Machine-learning estimates, not calculations

Compound, Space group, Case, Theory, Remark, Result
polar orthorhombic HfO2, -, first-neighbour pair formed by the S-on-O substitution and the K interstitial, ML-HSE06, -, "complex binding energy, S_O(-2) + K_i(-1) → S_O–K_i(-3) 0.6 eV"
4H-SiC, -, vacancy-mediated F_C (V_C partner) with charge +1, ML-estimated r2SCAN, -, energy barrier for diffusion (excluding formation) 3.85 eV
Al2O3, C2/m, "migration of interstitial gallium, θ-phase, charge -1", ML-predicted HSE06, -, migration enthalpy 0.46 eV
wurtzite GaN, -, Cl_N-Sb_Ga pair, ML-estimated HSE06, shallow levels aren't counted, +1/0 ionization level above the VBM 3.18 eV